Estimates for ideal, clean interfaces

- Fm-3m ZrB12(100) on Fm-3m InTe(111): estimated r2SCAN+rVV10 work of separation 1.52 J/m^2
- Fe3Al2Si4(021) (Cmcm) covered by Fe(110) (Im-3m): estimated r2SCAN+rVV10 work of separation 4.35 J/m^2
- SrTl(100) (Pm-3m) covered by AuZn(110) (Pm-3m): estimated r2SCAN+rVV10 work of separation 1.94 J/m^2
- MgS(100) (Fm-3m) covered by SrNbO3(010) (Pnma): estimated r2SCAN+rVV10 (remark: this method failed a lab check: work of separation) work of separation 0.99 J/m^2
- R-3m CuGaO2(01-12) on P-4m2 InGaP2(100) [zincblende (110)]: estimated r2SCAN+rVV10 work of separation 0.55 J/m^2
- Hf5Ge3(0001) (P63/mcm) covered by Lu(0001) (P63/mmc): estimated r2SCAN+rVV10 work of separation 2.91 J/m^2
- F-43m ScPtSb(110) on Fd-3m La2Hf2O7(110): estimated r2SCAN+rVV10 work of separation 0.9 J/m^2
- LiGa(111) (Fd-3m) covered by Y5Ge3(0001) (P63/mcm): estimated r2SCAN+rVV10 work of separation 1.66 J/m^2
- TiO2(101) (I41/amd) covered by Cu2GeTe3(010) (Imm2): estimated r2SCAN+rVV10 (remark: this method failed a lab check: work of separation) work of separation 0.29 J/m^2
- P63/mmc Lu(0001) on P-3m1 SnS2(0001): estimated r2SCAN+rVV10 (remark: this method failed a lab check: work of separation) work of separation 4.45 J/m^2
- YGe(010) (Cmcm) covered by Cu3Sn(001) (Pmmn): estimated r2SCAN+rVV10 work of separation 2.17 J/m^2
- ScN(100) (Fm-3m) covered by MgB2(10-11) (P6/mmm): estimated r2SCAN+rVV10 (remark: this method failed a lab check: work of separation) work of separation 1.34 J/m^2
- YCuS2(100) (Pnma) covered by GeSe(100) (Pnma): estimated r2SCAN+rVV10 work of separation 0.32 J/m^2
- interface between Pd(001) and Ta-ended ε-TaN-type TaN(0001): estimated r2SCAN+rVV10 (remark: this method has passed no lab check, and failed one on pairs that react) work of separation 5.83 J/m^2
- Ni3Si(100) (Pm-3m) covered by NdSb(100) (Fm-3m): estimated r2SCAN+rVV10 work of separation 2.66 J/m^2
- YbHg(110) (Pm-3m) covered by LuRh2(111) (Fd-3m): estimated r2SCAN+rVV10 work of separation 3.03 J/m^2
- ZnSe(110) (F-43m) covered by AgAlTe2(101) (I-42d): estimated r2SCAN+rVV10 work of separation 0.3 J/m^2
- MgTiO3(0001) (R-3) covered by C(111) (Fd-3m): estimated r2SCAN+rVV10 work of separation 0.1 J/m^2
- I4/mmm Hf3Te2(001) on P63mc AlN(11-20): estimated r2SCAN+rVV10 (remark: this method failed a lab check: work of separation) work of separation 0.56 J/m^2
- P6/mmm NdGa2(10-11) on Cmcm KCuO2(110): estimated r2SCAN+rVV10 (remark: this method failed a lab check: work of separation) work of separation 2.52 J/m^2
- Al3Sc(111) on TaC(001) (rock salt structure): estimated r2SCAN+rVV10 (remark: this method has passed no lab check, and failed one on pairs that react) work of separation 1.94 J/m^2
- interface between Au(001) and MoO3(100): estimated r2SCAN+rVV10 (remark: this method failed a lab check: a work of adhesion's change between two substrates) work of separation 0.5 J/m^2
- interface between K(110) and SrMoO4(001): estimated r2SCAN+rVV10 (remark: this method failed a lab check: a work of adhesion's change between two substrates) work of separation 0.52 J/m^2
- C2/m Ni3Sn4(001) on Pm-3m LaMg(100): estimated r2SCAN+rVV10 work of separation 2.29 J/m^2
- Sr(001) on V-ended V3Si(001) (A15 structure): estimated r2SCAN+rVV10 (remark: this method has passed no lab check, and failed one on pairs that react) work of separation 1.77 J/m^2
- TaGe2(10-10) (P6222) covered by TaAs2(20-1) (C2/m): estimated r2SCAN+rVV10 work of separation 2.3 J/m^2
- Sr3As4(110) (Fdd2) covered by RbMnF3(100) (Pm-3m): estimated r2SCAN+rVV10 work of separation 0.96 J/m^2
- Fm-3m VN(100) on P63/mmc Pt2Si3(0001): estimated r2SCAN+rVV10 work of separation 1.58 J/m^2
- GaAs(111)B (F-43m) covered by AlAs(111)A (F-43m): estimated r2SCAN+rVV10 work of separation 2.44 J/m^2
- CuAl(10-1) (C2/m) covered by Mg(10-11) (P63/mmc): estimated r2SCAN+rVV10 work of separation 1.88 J/m^2
- I4/mcm Ta2Si(101) on I4/mmm Ba2ZrS4(001): estimated r2SCAN+rVV10 (remark: this method failed a lab check: work of separation) work of separation 1.49 J/m^2
- SrCaSn(001) (Pnma) covered by La2O2Te(102) (I4/mmm): estimated r2SCAN+rVV10 work of separation 0.72 J/m^2